Surrogate-model predictions

monoclinic HfO2, 1NN complex of Ag on the Hf sublattice with a single Cu interstitial | ML-predicted HSE06 (remark: shallow levels aren't counted) | transition level above valence band (-1/-2) 3.34 eV
monoclinic Ga2O3, P substituting for O and the Mg_Ga substitutional defect side by side | ML-predicted HSE06 (remark: shallow levels aren't counted) | transition level above valence band (0/-1) 3.06 eV
monoclinic ZrO2, nearest-neighbour pair of an interstitial Zr atom and the Ta-on-Zr substitution | ML-predicted HSE06 (remark: shallow levels aren't counted) | location of ε(+2/+1) above the valence band edge 4.11 eV
α-quartz SiO2, nearest-neighbor pair of Si substituting for O and a Cu atom occupying a Si site | ML-HSE06 (remark: shallow levels aren't counted) | location of ε(-3/-5) above the valence band edge 7.27 eV
α-Al2O3, single Zr atom replacing Al and Be substituting for Al side by side | estimated HSE06 (remark: shallow levels aren't counted) | transition level above valence band (+2/+1) 0.49 eV
cubic In2O3, interstitial O in the first coordination shell of one I atom in place of a host O atom | estimated HSE06 (remark: shallow levels aren't counted) | +1/-1 level relative to the VBM 1.97 eV
crystalline InGaZnO4, with Ga and Zn ordered in rows, Si replacing a Ga atom beside an As_Zn substitution | surrogate HSE06 (remark: shallow levels aren't counted) | transition level above valence band (+3/+2) 1.45 eV